Surrogate-model predictions

lanthanum monotelluride (100) (Fm-3m)/hafnium diboride (10-11) (P6/mmm) junction by ML-predicted r²SCAN+rVV10 => work of separation 2.16 J/m²
V6Si5(011) (Ibam)/dimolybdenum carbide (101) (Pbcn) junction by ML-predicted r²SCAN+rVV10 => work of separation 4.63 J/m²
Cs2Se3(010) (Cmc21)/copper niobium selenide (100) (P-43m) junction by ML-predicted r²SCAN+rVV10 => work of separation 0.72 J/m²
Pbcn V2C(010) on I41md NbP(001) by ML-predicted r²SCAN+rVV10 => work of separation 4.45 J/m²
diplatinum silicide (112) (I4/mmm)/lanthanum oxybromide (001) (P4/nmm) junction by ML-predicted r²SCAN+rVV10 (remark: this method failed a lab check: work of separation) => work of separation 0.35 J/m²
LaRh(010) (Cmcm)/Zr3Al3C5(0001) (P63/mmc) junction by ML-predicted r²SCAN+rVV10 => work of separation 2.1 J/m²
cobalt(111) (Fm-3m)/Cu3Au(100) (Pm-3m) junction by ML-predicted r²SCAN+rVV10 => work of separation 3.57 J/m²
MgAg(110) (Pm-3m)/cobalt aluminide (110) (Pm-3m) junction by ML-predicted r²SCAN+rVV10 => work of separation 2.77 J/m²
PtCoO2(01−12) covered by lead(001) by ML-predicted r²SCAN+rVV10 (remark: this method has passed no lab check, and failed one on pairs that react) => work of separation 1.34 J/m²
PtTe(0001) (R-3m)/copper gallium diselenide (110) (I-42d) junction by ML-predicted r²SCAN+rVV10 (remark: this method failed a lab check: work of separation) => work of separation 0.31 J/m²
Im-3m Ta(110) on R-3m B6O(0001) by ML-predicted r²SCAN+rVV10 (remark: this method failed a lab check: work of separation) => work of separation 4.38 J/m²
Pa-3 ZnSe2(110) on Fm-3m Na2Te(110) by ML-predicted r²SCAN+rVV10 => work of separation 0.61 J/m²
NbRh3(110) (Pm-3m)/Y6WO12(01-12) (R-3) junction by ML-predicted r²SCAN+rVV10 (remark: this method failed a lab check: work of separation) => work of separation 2.25 J/m²
tin dioxide (110) (P42/mnm)/Ca3BiN(110) (Pm-3m) junction by ML-predicted r²SCAN+rVV10 => work of separation 1.78 J/m²
lanthanum oxyselenide (0001) (P-3m1)/magnesium antimonide (10-11) (P-3m1) junction by ML-predicted r²SCAN+rVV10 => work of separation 0.71 J/m²
bismuth iridate (110) (Fd-3m)/scandium niobate (110) (P2/c) junction by ML-predicted r²SCAN+rVV10 (remark: this method failed a lab check: work of separation) => work of separation 2.5 J/m²
Hf5Ge3(10-10) (P63/mcm)/thorium(111) (Fm-3m) junction by ML-predicted r²SCAN+rVV10 => work of separation 2.96 J/m²
Pt2Ge(10-10) (P-62m)/indium(110) (I4/mmm) junction by ML-predicted r²SCAN+rVV10 => work of separation 2.35 J/m²
platinum(111) (Fm-3m)/cesium tellurium chloride (111) (Fm-3m) junction by ML-predicted r²SCAN+rVV10 (remark: this method failed a lab check: work of separation) => work of separation 0.52 J/m²
P63/mcm Y5Ge3(10-10) on Pnma MoGe2(001) by ML-predicted r²SCAN+rVV10 => work of separation 2.71 J/m²
Zn(0001) on ZnWO4(010) (wolframite structure) by ML-predicted r²SCAN+rVV10 (remark: this method failed a lab check: a work of adhesion's change between two substrates) => work of separation 0.42 J/m²
tantalum digermanide (10-11) (P6222)/iridium(110) (Fm-3m) junction by ML-predicted r²SCAN+rVV10 => work of separation 4.68 J/m²
Pm-3m MgAu(100) on I-42m V3S(110) by ML-predicted r²SCAN+rVV10 => work of separation 2.45 J/m²
TiRe(100) (Pm-3m)/terbium arsenide (100) (Fm-3m) junction by ML-predicted r²SCAN+rVV10 => work of separation 2.95 J/m²
Ce(111) on CaO(001) (rock salt structure) by ML-predicted r²SCAN+rVV10 (remark: this method failed a lab check: a work of adhesion's change between two substrates) => work of separation 1.01 J/m²
trinickel phosphide (110) (I-4)/Gd2BiO2(103) (I4/mmm) junction by ML-predicted r²SCAN+rVV10 => work of separation 1.49 J/m²
Fd-3m ZnRh2O4(100) on Fm-3m CsF(100) by ML-predicted r²SCAN+rVV10 => work of separation 1.13 J/m²
hafnium pentatelluride (010) (Cmcm)/LiPd(10-10) (P-6m2) junction by ML-predicted r²SCAN+rVV10 => work of separation 1.38 J/m²
ThNi2(10-10) (P6/mmm)/rhenium(0001) (P63/mmc) junction by ML-predicted r²SCAN+rVV10 => work of separation 4.21 J/m²
TmIn3(100) (Pm-3m)/Ba2ZrO4(001) (I4/mmm) junction by ML-predicted r²SCAN+rVV10 (remark: this method failed a lab check: work of separation) => work of separation 0.85 J/m²
lithium niobate (11−20) covered by titanium(0001) by ML-predicted r²SCAN+rVV10 (remark: this method failed a lab check: a work of adhesion's change between two substrates) => work of separation 3.55 J/m²
iron platinum (001) (P4/mmm)/molybdenum diboride (01-12) (R-3m) junction by ML-predicted r²SCAN+rVV10 => work of separation 4.16 J/m²